These calculated values have been blurred a little, so none is exact

compound	system	functional	remark	kinetic barrier to long-range diffusion (along [0 1 0]) [eV]
θ-Al2O3	interstitial Au atom [-1]	approximate r2SCAN	In r2SCAN a form with the displaced host atom further from the guest, or the host further rearranged, lies up to 0.5 eV below the lowest compact form	0.9